Surrogate-model predictions

3C-SiC [F-43m], single Re atom replacing Si in the first coordination shell of the Ga-on-C substitution by estimated HSE06 => binding energy with the Fermi level at mid-gap 1.76 eV